Within ML-r²SCAN+rVV10, Cr(SO4)2 (space group P-3m1) is found to have a heat of formation of -1.53 eV/atom. Within ML-r²SCAN+rVV10, a-In0.9Sn0.08Ga0.02O1.54 (remark: a learned potential made the glass) is found to have an E of 111 GPa. A Mg dopant on an In site (Mg_{In}) in rhombohedral ordered InAs0.5P0.5 (space group R3m) was studied in ML-DD-RSH-CAM (remark: further charges may be stable), where its charge-state transition level (0/-1) referenced to the VBM equals 0.01 eV. a Rh(110) [Fm-3m] contact to CdZnTe2(100) [P-4m2] [zincblende (110)] was studied in ML-r²SCAN+rVV10 with HSE06 band edges (remark: this method failed a lab check), where its electron injection barrier equals 0.65 eV. HfN/ZnSe(110) was studied in ML-r²SCAN with HSE06 band edges (remark: this method failed a lab check), where its electron injection barrier equals 0.75 eV. Within ML-DFT-r2SCAN, NbCr2 on In2AsP(110) is found to have a γ_int of 0.47 J/m2. Within ML-r²SCAN+rVV10, a-Zr0.46Al0.34Hf0.11Y0.09O1.785 (remark: a learned potential made the glass) is found to have a ΔE_form of -3.56 eV/atom. AlLu deposited on a-ZrO2, interfacial oxygen 7 nm⁻² was studied in ML-DFT-r2SCAN (remark: a learned potential made the glass), where its work of separation W_sep without relaxation equals 3.89 J/m2.